Estimated by a model fitted to DFT

Within surrogate HSE06, the I–Be complex (I_C–Be_i) in cubic diamond (carbon) is found to have a pair binding energy (energy released on pairing) for EF at midgap of 0.67 eV.
In on Hf's site next to Re on Hf's site in monoclinic HfO2 [P21/c] was studied in ML-HSE06, where its pair binding energy (energy released on pairing) for In_Hf⁻ + Re_Hf⁰ -> (In_Hf–Re_Hf)⁻ equals 0.06 eV.
The Cu–Mg complex (Cu_Ga–Mg_Ga) in gallium monoarsenide was studied in surrogate HSE06, where its pair binding energy (energy released on pairing) for Cu_Ga²⁻ + Mg_Ga⁻ -> (Cu_Ga–Mg_Ga)³⁻ equals -0.55 eV.
The As–Li complex (As_O–Li_Si) in α-quartz silicon(IV) oxide was studied in ML-estimated HSE06, where its pair binding energy (energy released on pairing) for As_O²⁺ + Li_Si⁺ -> (As_O–Li_Si)³⁺ equals 8.81 eV.
The Te–Li complex (Te_O–Li_i) in monoclinic gallium sesquioxide was studied in ML-estimated HSE06, where its pair binding energy (energy released on pairing) for Te_O⁴⁺ + Li_i⁺ -> (Te_O–Li_i)⁵⁺ equals -0.81 eV.
Within estimated HSE06, the Zr–H complex (Zr_B–H_i) in cubic boron monoarsenide is found to have a pair binding energy (energy released on pairing) for Zr_B⁺ + H_i⁺ -> (Zr_B–H_i)²⁺ of 0.08 eV.
Be on B's site next to W on B's site in h-BN [P63/mmc] was studied in ML-HSE06, where its pair binding energy (energy released on pairing) for Be_B⁻ + W_B³⁺ -> (Be_B–W_B)²⁺ equals 2.86 eV.
Within ML-predicted HSE06, the Ta–Zr complex (Ta_Ce–Zr_Ce) in ceria (ceric oxide) is found to have a pair binding energy (energy released on pairing) for Ta_Ce⁰ + Zr_Ce⁰ -> (Ta_Ce–Zr_Ce)⁰ of 0.26 eV.